Estimates, from a fitted model

ML-estimated electron affinity [eV]
Eu8N3Cl9: 2.78
CH6OAlBr3: 2.09
ZrI4: 3.94
SnH6CNO3: 2.46